Rough figures, taken from calculations and perturbed at random.

For the metastable transition level below conduction band (+2/+1) for Zr on Y's site next to interstitial H in cubic Y2O3 (Ia-3), the approximate HSE06 value is about 1.21 eV.
The short answer is that the approximate r²SCAN with HSE06 band edges hole barrier for the interface between V3Sc and a-Al2O3 (remark: a learned potential made the glass; doubtful) is about 5.2 eV.
At the approximate r2SCAN level, the transition level above valence band (+2/-1) for the complex formed by a substitutional nitrogen impurity at the oxygen site and a substitutional nitrogen impurity at the oxygen site in zinc oxide (ZnO) is about 0.5 eV.
Approximate r2SCAN vacancy formation energy for Mo migration by the vacancy mechanism in W (Im-3m, bcc, on W's site, paired with a vacancy of W): about 3.47 eV.
Modelling the sulfur dopant occupying germanium site 1, surrounded by 1 Ti, 3 Ge and 1 Si, in the film of an a-Ti0.50(Si,Ge)0.50-on-Si0.5Ge0.5 contact (sample 1) with approximate r²SCAN (VASP, relaxed), one finds that the segregation energy from the bulk is about -1.6 eV.
The approximate r2SCAN result for the segregation energy at the deepest site of Ir dissolved in Pd at 400 K is about -0.5 eV.
Approximate r²SCAN+rVV10 with HSE06 band edges | 1L-HgI2/1L-In2Se3-oct (remark: this method failed a lab check: barrier for holes) | hole barrier from the lower sheet into the upper | -0.57 eV
Here the electron barrier from the lower sheet into the upper for 1L-BiOCl/1L-GeH is given by approximate r²SCAN+rVV10 with HSE06 band edges as -1.66 eV.
The approximate HSE06 number for the segregation energy (from the interior of Si0.75Ge0.25) of Na as an interstitial at the interface of Si0.75Ge0.25 on Si(110) (1.19×10¹⁴ per cm²) (remark: the alloy is an ordered stand-in) is 0.04 eV.
Based on approximate HSE06, the transition level below conduction band (+2/+1) for Si on Al's site next to Zr on Al's site in wurtzite AlN (P63mc) is estimated at about 1.46 eV.
The approximate HSE06 with spin–orbit coupling prediction for the hole barrier from the first layer into the second of ZnSe/GaAs0.875P0.125 on GaAs0.875P0.125(110) is -0.85 eV.
